Estimates for ideal, clean interfaces

We ran ML-r²SCAN+rVV10 on the Co2MnSi(111) [Fm-3m]/KPrTe2(10-14) [R-3m] interface (remark: this method failed a lab check: work of separation) and found that its ideal work of separation is 1.65 J m-2.
When La(001) on GaN(10−10) (wurtzite structure) is calculated with ML-r²SCAN+rVV10 (remark: this method failed its lab check), the ideal work of separation is 2.42 J m-2.
We ran ML-r²SCAN+rVV10 on the LuMg(100) [Pm-3m]/Gd3BiO3(100) [C2/m] interface (remark: this method failed a lab check: work of separation) and found that its ideal work of separation is 2.44 J m-2.
We ran ML-r²SCAN+rVV10 on Mo(110) on YSi(111) (CrB structure) (remark: this method has passed no lab check, and failed one on pairs that react) and found that its ideal work of separation is 3.25 J m-2.
When the Sc2C(10-10) [P-3m1]/Hf3Al3C5(0001) [P63/mmc] interface is calculated with ML-r²SCAN+rVV10, the ideal work of separation is 2.85 J m-2.
We ran ML-r²SCAN+rVV10 on P6/mmm YGa2(0001) on R-3c AlF3(01-12) (remark: this method failed a lab check: work of separation) and found that its ideal work of separation is 1.25 J m-2.
We ran ML-r²SCAN+rVV10 on Fm-3m DyH2(111) on Pm-3m ScPt3(111) and found that its ideal work of separation is 2.98 J m-2.
We ran ML-r²SCAN+rVV10 on the Zr2InN(10-10) [P63/mmc]/V3Sn(100) [Pm-3n] interface and found that its ideal work of separation is 2.37 J m-2.
When the Ta2C(0001) [P-3m1]/NdZn(111) [Pm-3m] interface is calculated with ML-r²SCAN+rVV10, the ideal work of separation is 3.57 J m-2.
When R-3m Ba3As2O8(0001) on P42/ncm AuBr(001) is calculated with ML-r²SCAN+rVV10, the ideal work of separation is 0.22 J m-2.
When Pm-3m HoRh(110) on Pm-3m Pd3Sn(110) is calculated with ML-r²SCAN+rVV10, the ideal work of separation is 3.31 J m-2.
We ran ML-r²SCAN+rVV10 on the Ir(100) [Fm-3m]/AlInAs2(100) [P-4m2] [zincblende (110)] interface (remark: this method failed a lab check: work of separation) and found that its ideal work of separation is 3.58 J m-2.